Surrogate-model predictions

Sb hopping between interstitial positions in AlAs (q = +1) was studied in ML-estimated DFT (r2SCAN), where its migration barrier equals 0.98 eV. Within surrogate DFT (r2SCAN), S migration by the interstitial mechanism in GeO2 (space group P42/mnm) (rutile, charge +4) is found to have a migration barrier of 2.19 eV. The complex formed by a K atom occupying an Al lattice site and an I atom occupying a N lattice site in AlN was studied in estimated hybrid DFT (HSE06), where its binding energy (positive if they attract) (I_N(0) + K_Al(-2) → I_N–K_Al(-2)) equals 1.1 eV. Within surrogate hybrid DFT (HSE06), Al on Zn's site next to interstitial N in InGaZnO4 (space group P2/m) (an ordered alloy) is found to have a binding energy (positive if they attract) (Al_Zn(+1) + N_i(+2) → Al_Zn–N_i(+3)) of -1.1 eV. Within ML-hybrid DFT (HSE06), the complex formed by a Sr atom occupying a Si lattice site and a Se atom occupying a Si lattice site in zinc-blende SiGe (space group F-43m) (an ordered alloy) (remark: shallow levels aren't counted) is found to have a transition level below conduction band (+2/+1) of 1.03 eV. The complex formed by Co in an interstitial position and an In atom occupying a Si lattice site in 4H-SiC was studied in estimated hybrid DFT (HSE06), where its binding energy (positive if they attract) (In_Si(-1) + Co_i(0) → In_Si–Co_i(-1)) equals 0.26 eV. Within ML-predicted hybrid DFT (HSE06), P on Hf's site next to P on O's site in monoclinic HfO2 (space group P21/c) (remark: shallow levels aren't counted) is found to have a transition level below conduction band (+4/0) of 3.31 eV. Within surrogate hybrid DFT (HSE06), the complex formed by K in an interstitial position and an As atom occupying an O lattice site in alpha-quartz SiO2 (space group P3221) (remark: shallow levels aren't counted) is found to have a transition level below conduction band (+1/0) of 4.93 eV. The complex formed by a Ti atom occupying a Ga lattice site and a Re atom occupying a Ga lattice site in beta-Ga2O3 was studied in estimated hybrid DFT (HSE06), where its binding energy (positive if they attract) (Fermi level at the conduction band's bottom) equals 0.05 eV. The complex formed by interstitial O and a Ga atom occupying an O lattice site in cubic Y2O3 was studied in ML-predicted hybrid DFT (HSE06), where its binding energy (positive if they attract) (Ga_O(+1) + O_i(-2) → Ga_O–O_i(-1)) equals 2.14 eV. Ni on In's site next to Sc on In's site in bixbyite In2O3 (space group Ia-3) was studied in ML-predicted hybrid DFT (HSE06), where its binding energy (positive if they attract) (between neutral defects) equals 0.07 eV. The complex formed by Cu in an interstitial position and Ag on a lattice site in Si was studied in ML-hybrid DFT (HSE06), where its binding energy (positive if they attract) (Fermi level at the valence band's top) equals 0.45 eV. Within ML-predicted hybrid DFT (HSE06), Al on Ga's site next to interstitial Li in zinc-blende GaAs (space group F-43m) is found to have a binding energy (positive if they attract) (Al_Ga(0) + Li_i(+1) → Al_Ga–Li_i(+1)) of -0.06 eV. Within ML-estimated hybrid DFT (HSE06), the complex formed by a Mg atom occupying a Hf lattice site and a F atom occupying an O lattice site in hafnon (HfSiO4) is found to have a binding energy (positive if they attract) (F_O(+1) + Mg_Hf(-2) → F_O–Mg_Hf(-1)) of 1.37 eV. The complex formed by a Ge atom occupying a Hf lattice site and a Fe atom occupying a Zr lattice site in HfZrO4 (space group Pc) (an ordered alloy) was studied in estimated hybrid DFT (HSE06), where its binding energy (positive if they attract) (between neutral defects) equals 0.21 eV. The complex formed by a Ti atom occupying a Si lattice site and a Ta atom occupying a Si lattice site in β-Si3N4 was studied in ML-estimated hybrid DFT (HSE06), where its binding energy (positive if they attract) (Ta_Si(+1) + Ti_Si(-1) → Ta_Si–Ti_Si(0)) equals 1.05 eV. The complex formed by F in an interstitial position and Cu in an interstitial position in α-BeO was studied in ML-predicted hybrid DFT (HSE06) (remark: shallow levels aren't counted), where its transition level above valence band (-2/-4) equals 9.21 eV. B hopping between interstitial positions in C (space group Fd-3m) (diamond-cubic, q = -2) was studied in surrogate DFT (r2SCAN), where its migration barrier equals 2.68 eV. V(Ta)-mediated Be(Ta) diffusion in Ta (space group Im-3m) (bcc) was studied in ML-estimated DFT (r2SCAN), where its migration barrier equals 0.95 eV. Within ML-predicted hybrid DFT (HSE06), Si on W's site next to interstitial K in 2H-WS2 (space group P63/mmc) is found to have a binding energy (positive if they attract) (Si_W(-2) + K_i(+1) → Si_W–K_i(-1)) of 1.25 eV. The complex formed by a Hf atom occupying a B lattice site and a C atom occupying a N lattice site in h-BN was studied in ML-estimated hybrid DFT (HSE06), where its binding energy (positive if they attract) (C_N(-1) + Hf_B(0) → C_N–Hf_B(-1)) equals 0.55 eV. Within ML-estimated hybrid DFT (HSE06), the complex formed by a Li atom occupying an Al lattice site and a Cd atom occupying an Al lattice site in alpha-Al2O3 is found to have a binding energy (positive if they attract) (Cd_Al(-1) + Li_Al(0) → Cd_Al–Li_Al(-1)) of 0.55 eV. Within estimated DFT (r2SCAN), Mo migration by the vacancy mechanism in SnO2 (space group P42/mnm) (rutile, on Sn's site, paired with a vacancy of Sn, charge -2) is found to have a migration barrier of 3.79 eV. Within ML-hybrid DFT (HSE06), the complex formed by Li in an interstitial position and a Se atom occupying an O lattice site in MgO is found to have a binding energy (positive if they attract) (Se_O(+1) + Li_i(+1) → Se_O–Li_i(+2)) of -0.21 eV. Al hopping between interstitial positions in ZnTe (q = +1) was studied in ML-predicted hybrid DFT (HSE06), where its migration barrier equals 0.95 eV. The complex formed by Cr in an interstitial position and a lattice vacancy in Ge was studied in ML-predicted hybrid DFT (HSE06) (remark: shallow levels aren't counted), where its transition level above valence band (-1/-2) equals 0.53 eV. Within ML-predicted hybrid DFT (HSE06), the complex formed by a K atom occupying a Ga lattice site and a B atom occupying a Ga lattice site in GaN is found to have a binding energy (positive if they attract) (between neutral defects) of 1.22 eV. The complex formed by a K atom occupying a Sc lattice site and a Hf atom occupying a Sc lattice site in cubic Sc2O3 (space group Ia-3) was studied in ML-hybrid DFT (HSE06), where its binding energy (positive if they attract) (Hf_Sc(+1) + K_Sc(+1) → Hf_Sc–K_Sc(+2)) equals -0.02 eV. B on Zr's site next to Ge on Zr's site in monoclinic ZrO2 (space group P21/c) was studied in surrogate hybrid DFT (HSE06), where its binding energy (positive if they attract) (B_Zr(-1) + Ge_Zr(-2) → B_Zr–Ge_Zr(-3)) equals 0.31 eV. Si migration by the vacancy mechanism in GaP (space group F-43m) (zinc-blende, on Ga's site, paired with a vacancy of Ga, charge -2) was studied in ML-estimated DFT (r2SCAN), where its migration barrier equals 2.55 eV. The complex formed by a Na atom occupying a Zn lattice site and a C atom occupying an O lattice site in ZnO was studied in ML-hybrid DFT (HSE06), where its binding energy (positive if they attract) (Fermi level at the valence band's top) equals 4 eV. Within ML-hybrid DFT (HSE06), the complex formed by F in an interstitial position and a Nb atom occupying a La lattice site in A-La2O3 is found to have a binding energy (positive if they attract) (Nb_La(-1) + F_i(-1) → Nb_La–F_i(-2)) of 0.24 eV.